Surrogate-model predictions for materials that may not exist (not first-principles results):

Compound; Space group; Functional; Result
tetragonal Sn₂SiO₄; I4₁/amd; ML-DFT-r2SCAN; electronic part of the relative permittivity (ε_el) 4.60
tetragonal KYTlInF₈; P-4m2; ML-DFT-HSE06; electronic part of the relative permittivity (ε_el) 2.41
Zn2S3; Pna21; ML-DFT-HSE06; electronic part of the relative permittivity (ε_el) 5.27
monoclinic TaSiN₃; C2/m; ML-DFT-HSE06; electronic part of the relative permittivity (ε_el) 6.79
orthorhombic TlCaI₃Cl₂; Ima2; ML-HSEsol; electronic part of the relative permittivity (ε_el) 4.05
Fr2Cr2SnF12; C2221; ML-r2SCAN and HSE06; electronic part of the relative permittivity (ε_el) 2.26
RbTmO2; P63/mmc; ML-DFT-r2SCAN; r2SCAN electronic dielectric constant 3.51
triclinic SrCu(SO₄)₂; P-1; ML-r2SCAN and HSE06; electronic part of the relative permittivity (ε_el) 2.78
orthorhombic SrMg₄SnO₇; Pna2₁; ML-DFT-r2SCAN; electronic part of the relative permittivity (ε_el) 3.18
monoclinic Li₆Ca₃BeP₂N₈; Pm; ML-DFT-r2SCAN; r2SCAN electronic dielectric constant 4.47
monoclinic Ag₂CuFeO₄; P2/m; ML-r2SCAN+U and HSE06; electronic part of the relative permittivity (ε_el) 8.3
monoclinic CsRb₃Mo₂O₄F₈; Cm; ML-DFT-r2SCAN; r2SCAN electronic dielectric constant 2.40
K2CO3; P21/c; ML-DFT-HSE06; electronic part of the relative permittivity (ε_el) 2.21
orthorhombic zinc gallium telluride; P2₁2₁2₁; ML-DFT-r2SCAN; electronic part of the relative permittivity (ε_el) 9.0
laurionite-type lead hydroxybromide; -; ML-DFT-r2SCAN; electronic part of the relative permittivity (ε_el) 4.61
Ba4Mg5Cd15Sb16; P21; ML-r2SCAN and r2SCAN+rVV10; electronic part of the relative permittivity (ε_el) 14.3
tetragonal BaFe₄As₂O₁₂; I4/m; ML-DFT-HSE06; electronic part of the relative permittivity (ε_el) 4.46
monoclinic Ti₂Ga₃Pb₄F₂₄; P2₁/c; ML-r2SCAN and HSE06; electronic part of the relative permittivity (ε_el) 2.61
AgNaGa2O4; P-6m2; ML-DFT-r2SCAN; r2SCAN electronic dielectric constant 4.38
monoclinic C₅H₁₂N₂O; C2/c; ML-DFT-HSE06; electronic part of the relative permittivity (ε_el) 2.41
orthorhombic VZn₂Ag₂O₅F₄; Pmn2₁; ML-r2SCAN+rVV10 and HSE06; electronic part of the relative permittivity (ε_el) 4.93
monoclinic CdH₁₇C₈Br₃N₃; P2₁/c; ML-DFT-HSE06; electronic part of the relative permittivity (ε_el) 2.78
monoclinic LiScSiTe₄Se; C2/c; ML-DFT-r2SCAN; r2SCAN electronic dielectric constant 10.0
Ag2CdO(CO3); Pmma; ML-DFT-HSE06; electronic part of the relative permittivity (ε_el) 3.80
Tl3Zn2Cu2NiF15; P1; ML-DFT-HSE06; electronic part of the relative permittivity (ε_el) 2.82
monoclinic PuTi₃O₈; P2/c; ML-DFT-HSE06; electronic part of the relative permittivity (ε_el) 5.50
monoclinic NbInSi₅Ge₄O₂₂; P2; ML-DFT-HSE06; electronic part of the relative permittivity (ε_el) 3.23
monoclinic Tl₃CdBr₂Cl₃; C2/m; ML-DFT-r2SCAN; r2SCAN electronic dielectric constant 4.28
orthorhombic RbLuF₄; Pnma; ML-DFT-HSE06; electronic part of the relative permittivity (ε_el) 2.18
trigonal MnLaPaO₆; P-31c; ML-DFT-HSE06; electronic part of the relative permittivity (ε_el) 4.81
tetragonal K₃Ti(O₂)₄; I-42m; ML-DFT-r2SCAN; electronic part of the relative permittivity (ε_el) 2.68
tetragonal K₂TlBi₂F₁₀; P4/mbm; ML-DFT-r2SCAN; r2SCAN electronic dielectric constant 2.81